Approximate values from a learned model for materials that may not exist.

Q: What does ML-DFT-r2SCAN give for Sc2OsC2 in Pnma?
A: The average linear thermal expansion coefficient at room temperature is 6.2 10⁻⁶/K.

Task: estimate the ML-r2SCAN, quasi-harmonic to first order result for SrPtZn4 in P-6m2.
Answer: average linear CTE at room temperature (r2SCAN) 17.8 10⁻⁶/K